| crystal | space group | case | functional | remark | result |
|---|---|---|---|---|---|
| Mg(10-11) grown on TiP2S6(100) | - | - | ML-r2SCAN+rVV10 | this method failed a lab check | work of separation (WoS) 1.2 J m⁻² |
| Mo3P/AlGaN2(0001) interface | - | - | ML-r²SCAN | - | interfacial energy σ 1.6 J m⁻² |
| Ba3Co4Mn17 | Cmmm, no. 65 | - | ML-r²SCAN | - | estimated Eg 0.0 eV |
| C3H12Ga2N2Te7 | P21, no. 4 | - | ML-r2SCAN+rVV10 | - | E_form -0.2 eV per atom |
| ordered AgGa0.5Al0.5 | P1, no. 1 | - | ML-r²SCAN | - | bulk modulus K 94 GPa |
| Bi(0001)/thortveitite-type Y2Si2O7(111) | - | - | ML-r2SCAN+rVV10 | this method failed a lab check | interfacial cleavage energy 0.3 J m⁻² |
| Sr3AsN | Pm-3m, no. 221 | (2 1 0) surface, from the bulk band edges | ML-r²SCAN | - | ionization potential (IP) 2.4 eV |
| La3Cu3P4 | I-43d, no. 220 | - | ML-r2SCAN and r2SCAN+rVV10 | - | εs 27 |
| KLiRh2O4 | R-3m | K and Rh on each other's sites, charge: 0 | ML-r²SCAN | - | formation energy of a close antisite pair 5.1 eV |
| ScSi/AlN(0001) interface | - | - | ML-r2SCAN with HSE06 band edges | this method failed a lab check | n-SBH 2.1 eV |
| RhPt9Sn2 | P4/mmm, no. 123 | - | ML-r²SCAN | - | plasma frequency 3.0 eV |
| Ti3PbO8 | I41/amd | - | ML-HSE06 | - | E_form -2.5 eV per atom |
| PbCl2(001)/AlP(110) heterojunction | - | - | ML-r2SCAN+rVV10 with HSE06 band edges | - | ΔEv (PbCl2 relative to AlP) -2.1 eV |
| FePd(001) grown on InGaAs2(100) [zincblende (110)] | - | - | ML-r2SCAN+rVV10 | this method failed a lab check | work of separation (WoS) 2.4 J m⁻² |
| Ca2RhTaO6 | P21/c, no. 14 | - | ML-r2SCANh | - | εs 18 |
| TiCo6Ge6 | Immm, no. 71 | - | ML-r²SCAN | - | E_form -0.1 eV per atom |
| amorphous La54As46 oxynitride with 33% N | - | - | ML-HSE06 | a learned potential made the glass | estimated Eg including tail states 3.6 eV |
| bilayer NbCoTe4 | - | - | ML-r2SCAN+rVV10 | this method failed a lab check | reversible work of separation per unit interface area 0.36 J m⁻² |
| Ba2NF | Fd-3m, no. 227 | (1 0 0) surface, from the bulk band edges | ML-HSE06 | - | ionization potential (IP) 2.3 eV |
| Pt3Te4(0001)/InGaP2(112) [zincblende (110)] Schottky contact | - | - | ML-r2SCAN+rVV10 with HSE06 band edges | this method failed a lab check | n-SBH 1.1 eV |
| Gd2TaRuB2 | P-4m2 | - | ML-r2SCAN+rVV10 | - | plasma frequency 3.3 eV |
| FeN(11-20) [P63mc]/AlP(110) heterojunction | - | - | ML-r2SCAN+rVV10 with HSE06 band edges | - | ΔEv (FeN relative to AlP) 0.0 eV |
| GaAs/ZnCdS (37.5% Zn) interface, (110) orientation, at the in-plane lattice constant of In0.625Al0.375P | - | - | ML-HSE06 + spin-orbit coupling | this method failed a lab check | ΔEc (Zn0.375Cd0.625S relative to GaAs) -0.2 eV |
| SrCuScSeS2 | Cmcm, no. 63 | - | ML-r²SCAN | - | high-frequency dielectric constant ε∞ (r2SCAN) 7.0 |
| PrCd(110)/BiNbO4(010) Schottky contact | - | - | ML-r2SCAN+rVV10 with HSE06 band edges | this method failed a lab check; 4f levels left out | n-SBH 0.6 eV |
| ordered Hg0.5Zn0.5As2 | P41, no. 76 | (1 0 0) surface, from the bulk band edges | ML-HSE06 | - | ionization potential (IP) 5.1 eV |
| Re3Y on amorphous Al2O3 with 4.5 O/nm² between them | - | - | ML-r²SCAN | a learned potential made the glass | unrelaxed W_sep 2.9 J m⁻² |
| Ga2AsSb–a-Ga0.8Hf0.2O1.37N0.15 interface | - | - | ML-r2SCAN with hybrid band edges | a learned potential made the glass; this method failed a lab check | ΔEc (Ga0.8Hf0.2O1.37N0.15 relative to Ga2AsSb) 0.8 eV |
| a-Sb57S31Te12 | - | - | ML-r²SCAN | a learned potential made the glass | low-frequency dielectric constant 35 |
| ordered Mg0.5Zn0.5Te | P3m1, no. 156 | Mg_i, at the allowed chemical potentials that minimize its formation energy | ML-r2SCAN+rVV10 with HSE06 band edges | further charges may be stable | midgap formation energy 1.5 eV |
| amorphous SiO2/HfO2 interface modified by an oxide layer of 75 at.% V and 25 at.% Ca on a cation basis | - | - | ML-r²SCAN | a learned potential made the glass; this method failed a lab check; the HfO2 is largely crystalline | Vth shift -0.36 V |
| Cu5GeAl6Te11P20Se4 | P1, no. 1 | - | ML-HSE06 | - | estimated Eg 0.0 eV |